The numbers that follow are not calculations or measurements: all are machine-learned estimates of what the specified method would give. Some random noise has been added.

Q: What is the surrogate r2SCAN+rVV10 relaxed work of separation (impurity left on the energetically preferred surface) for Ta2C(01-11) (anti-CdI2 structure) covered first with B at 5.7 atoms per nm² and then with W(110) (remark: this method has passed no lab check, and failed one on pairs that react)? A: 5.3 J/m2.
Checked the surrogate HSE06 incremental interstitial binding energy for the defect in germanium made by adding one C atom in an interstitial position to the C3V cluster (remark: all defects neutral) and got about 4.5 eV.
System: the Rh(001)/LaScO3(100) (orthorhombic perovskite structure) interface with O impurities at 8.7e14 cm⁻² (remark: not checked against measurements); functional: surrogate r2SCAN; relaxed work of separation (impurity left on the energetically preferred surface): about 1.2 J/m2.
For a system consisting of Re at a site normally held by Zn adjacent to Al at a site normally held by Zn in ZnS (F-43m), the surrogate HSE06 complex binding energy (sum of the two neutral formation energies minus that of the neutral pair) is 0.41 eV.
In the surrogate HSE06 description of one Ba atom in place of a host Al atom directly beside Ca on the Al sublattice in wurtzite AlN, the pair binding energy (energy of the isolated neutral defects minus that of the neutral pair) is 0.3 eV.
The surrogate r2SCAN prediction for the best-site segregation energy of the Ga_Si substitutional defect at the buried interface of V3Si-covered SiGe(110) (remark: an idealized interface) is -0.3 eV.
The short answer is that the surrogate r2SCAN best-site segregation energy for the RhSn/Si(111) interface with the Te_Si substitutional defect (remark: an idealized interface) is about -2.0 eV.
